Estimated by a model fitted to DFT

With surrogate r²SCAN+rVV10, we obtain for Fm-3m DyH2(110) on Pnma MoO3(100) (remark: this method failed a lab check: work of separation) a W_sep of 2.56 J m⁻². With surrogate r²SCAN+rVV10, we obtain for P2₁/c Co₂Al₉(101) deposited on I4₁/amd TaBO₄(100) (remark: this method failed a lab check: work of separation) a W_sep of 1.71 J m⁻².